Learned estimates of DFT results for known or invented materials (not simulated directly).

the PdTiY (102) surface (space group P4/nmm) was studied in an ML model of the study of adsorption in HSE06+D4 (starting from r2SCAN's structures), where its HSE06-D4 Ead of H equals -1.28 eV. CaO2H2(0001) (P-3m1) on a ZnAl2Se4(001) (I-4) substrate, lattice match 4 was studied in ML-r2SCAN+rVV10 (remark: this method failed a lab check), where its work of separation equals 0.75 J/m². Al2Mo5V (space group P-4m2) was studied in ML-DFT-r2SCAN, where its formation enthalpy equals -0.26 eV/atom. Within ML-r2SCAN+rVV10, glassy Ga–Si–Zn–O (35.5 at.% Ga, 2.4 at.% Si, 2 at.% Zn and 60.1 at.% O) (remark: a learned potential made the glass) is found to have a density of 5.03 g/cm^3. Li2CuTe3I (space group Cm) was studied in ML-DFT-HSE06, where its estimated electronic band gap equals 1.11 eV. Within ML-DFT-HSE06, Ni2NF (space group I4_1/amd) is found to have an estimated electronic band gap of 2.08 eV. amorphous Hf45Ga33Te22 was studied in ML-r2SCAN+rVV10 (remark: a learned potential made the glass), where its Young's modulus equals 82 GPa. CsHSeO4 (space group P2_1/c) was studied in ML-DFT-r2SCAN, where its formation enthalpy equals -1.17 eV/atom. HgNa2GeTe3S (space group I-4) (calculated at 300 K) was studied in ML-r2SCAN+rVV10, where its κL (isotopically pure) equals 0.36 W/m-K. ThO4C (space group I4_1/amd) was studied in ML-r2SCAN+rVV10 (remark: without LO-TO splitting), where its highest phonon wavenumber at q = 0 (without LO–TO splitting) equals 1499 cm^-1. the Cr impurity in HCP Co at T = 550 K was studied in ML-DFT-r2SCAN, where its grain boundary segregation free energy equals -0.18 eV. Within ML-DFT-r2SCAN, the Cd2BeSeS2 (010) surface (space group Pmn2_1) (from the bulk band edges) is found to have an ionization potential of 6.16 eV. Within ML-DFT-r2SCAN, glassy B–Mg–O (31.6 at.% B, 10.5 at.% Mg and 57.9 at.% O) (remark: a learned potential made the glass) is found to have a low-frequency dielectric constant of 5.19. Within ML-r2SCAN and r2SCAN+rVV10, Zr2Ba3S7 (space group C2) is found to have a static k value of 43.3. In4PoPd2Pt2 (space group P3m1) was studied in ML-r2SCAN+rVV10, where its rigidity modulus equals 27.6 GPa. Within ML-r2SCAN+rVV10 with HSE06 band edges, Ta(110) on BaWO4(001) is found to have an n-type Schottky barrier of 1.53 eV. Within ML-DFT-r2SCAN, the ZrMgN2 (110) surface (space group I-42d) is found to have an ionization potential of 4.15 eV. Within ML-r2SCAN+rVV10, CaGdRbSe3 (space group Cmcm) is found to have an electron effective mass of 1.32 m0. Within ML-DFT-r2SCAN, Cl in Al at 750 K is found to have a grain boundary segregation free energy of -1.40 eV. Within ML-HSE06 with spin–orbit coupling, In0.4375Ga0.5625P/GaSb0.8125P0.1875 on ZnSe(001) (remark: this method failed a lab check) is found to have a valence band offset (In0.4375Ga0.5625P relative to GaSb0.8125P0.1875) of -1.31 eV. the Pd4Y (100) surface (space group Imma) was studied in ML-DFT-r2SCAN, where its E_surf equals 1.56 J/m². Within ML-DFT-r2SCAN, Tl2Mn2Zr2Se3S3 (space group Cmcm) is found to have a rigidity modulus of 20.9 GPa. LiTlNpCl6 (space group P-31c) was studied in ML-r2SCAN+U, where its estimated electronic band gap equals 2.10 eV. Within ML-r2SCAN+rVV10 with HSE06 band edges, the NiS(11-20) (R3m)/Ge2Sb2Te5(0001) (P-3m1) contact (remark: this method failed a lab check) is found to have an n-type Schottky barrier of 0.31 eV.